Crystal, Symmetry, Theory, 700–1350 nm absorption cross section per volume of a sphere in water in the small-particle limit [μm²/μm³]
Y3Ni2In3, "P-62m, No. 189", ML-r2SCAN, 5.42
U2Pd12P7, "P42/mnm, No. 136", ML-r2SCAN, 5.75
ordered Zr0.8Ti0.2, "Ibam, No. 72", ML-r2SCAN, 4.01
La2Ni6B3SbPd21, "Pmm2, No. 25", ML-r2SCAN, 4.58
GeRhMg6, "P4/mmm, No. 123", ML-r2SCAN, 5.02
MgCoAl5, P4/mmm, ML-r2SCAN, 3.39
Ac4Sb2AsP, P2/m, ML-r²SCAN+rVV10, 4.60
ScZr2AlSi, "P4/mmm, No. 123", ML-r2SCAN, 4.84
Er2Rh3InAs4, "P-4m2, No. 115", ML-r2SCAN, 7.00
YAgAs2, I4/mmm, ML-r2SCAN, 5.95
AcY3Si2Ge6, "C2/m, No. 12", ML-r2SCAN, 4.46
Sc2AuSn, "P21/m, No. 11", ML-r2SCAN, 5.99